Estimated by a model fitted to DFT

Task: estimate the surrogate HSE06 result for a vacant oxygen site beside substitutional tungsten on the hafnium sublattice in polar orthorhombic HfO2.
Answer: complex binding energy for total charge +2 0.45 eV